Crystal	Space group	Theory	g(E_F) [per eV per atom]
Al4AuRhCo2	Amm2	ML-DFT-r2SCAN	0.235
NiY2S	Cmcm	ML-r2SCAN+rVV10	0.568
Y4GeO3	Cmmm	ML-DFT-r2SCAN	0.318
ZrPd2Al2	P4/nmm	ML-DFT-r2SCAN	0.616
SrYGa12	Fm-3m	ML-DFT-r2SCAN	0.267
Bi5La	Immm	ML-DFT-r2SCAN	0.550
Al5Ni2Ta	I4/mmm	ML-DFT-r2SCAN	0.297
Fe2Pd7Ag2	P-1	ML-DFT-r2SCAN	0.483
Ir5VGe4	P4/mmm	ML-DFT-r2SCAN	0.371
LuInAl	P63/mmc	ML-DFT-r2SCAN	0.386
Ni3Cu3CoZn2Ba3	R3m	ML-DFT-r2SCAN	0.535
Zn3MgCa2Si4	P-4m2	ML-DFT-r2SCAN	0.180
Ir7Co2Fe4	P-3m1	ML-DFT-r2SCAN	0.84
Ga4Pd8La	I4/mmm	ML-DFT-r2SCAN	0.409
Hf12Sb9As4C4	I-42m	ML-DFT-r2SCAN	0.246
Ir6AlTa5La2	I4/mmm	ML-DFT-r2SCAN	0.695